Surrogate-model predictions

At the surrogate r2SCAN+rVV10 level, TaP(103) on top of LaSb(100) shows a work of separation of 1.24 J/m².
According to surrogate r2SCAN+rVV10, Pd2Ge(10-10) on top of BaHCl(001) (remark: this method failed a lab check: work of separation) has a work of separation of 0.6 J/m².
At the surrogate r2SCAN+rVV10 level, I4/m Nb5Se4(100) on F-43m GaP(110) (remark: this method failed a lab check: work of separation) shows a work of separation of 0.41 J/m².
According to surrogate r2SCAN+rVV10, Nb2GaC(0001) on top of TbHg(111) has a work of separation of 3.33 J/m².